README: all listed values are machine-learned estimates of what the stated method would give and should not be cited as calculations or measurements. Some random noise has been added.

When VPd3 on SiGe(100) with one Mg atom in place of a host Si atom at the interface (remark: an idealized interface) is treated with estimated DFT (r2SCAN), the segregation energy (energy change on moving the dopant from inside the semiconductor to its most stable interface site) is -2.89 eV.
If estimated DFT (r2SCAN) is used for the a-Al2Mg2O5/Si(100) heterointerface hosting one Se atom in place of a host Si atom (remark: an idealized interface; a learned potential made the glass), the resulting minimum segregation energy (interface minus semiconductor interior, at the most favourable site) is about -1.2 eV.
Turning to substitutional Ge at the junction of Hf4CuSi4 (relaxed from COD 7213544) and Si(110) (remark: an idealized interface), the estimated DFT (r2SCAN) interfacial segregation energy amounts to about -0.07 eV.
The estimated DFT (r2SCAN) segregation energy for Ni at an interstitial site at the Sr5Ge3/Si(110) interface (remark: an idealized interface) is -1.7 eV.
The table lists the estimated DFT (r2SCAN) segregation energy (negative when the best interface site is more stable than a site inside the semiconductor) for substitutional Bi at the CoSi/Si(110) interface (remark: an idealized interface) as -1.1 eV.
The estimated DFT (r2SCAN) functional places the energy of segregation (dopant at the optimal interface site minus dopant in the semiconductor) for the Te_Si substitutional defect in the interfacial region of IrGe/Si(111) (remark: an idealized interface) at -1.32 eV.
For reference, the estimated DFT (r2SCAN) best-site segregation energy for Se on the Si sublattice placed at the Sb-on-SiGe(110) interface (remark: an idealized interface) is -1.9 eV.
Evaluating the dopant segregation energy (best interface site relative to the semiconductor interior, negative if the interface is preferred) for a single Ni interstitial in the interfacial region of a-Zr0.8Sc0.2O1.9/Ge(100) (remark: an idealized interface; a learned potential made the glass) with estimated DFT (r2SCAN) gives 0.2 eV.
For a system consisting of P on the Ge sublattice at the interface between NiSi and Ge(110) (remark: an idealized interface), the estimated DFT (r2SCAN) solute segregation energy (energy with the dopant at its preferred interface site less that with it in the semiconductor) is -1.3 eV.
Going by estimated DFT (r2SCAN), the best-site segregation energy for interstitial Na at the boundary between Si(111) and a film of NbCr2 (remark: an idealized interface) should be about -1.9 eV.
If estimated DFT (r2SCAN) is used for Sn on a host lattice site at the GdSi (FeB type)/SiGe(100) interface (remark: an idealized interface), the resulting solute segregation energy (energy with the dopant at its preferred interface site less that with it in the semiconductor) is -0.8 eV.
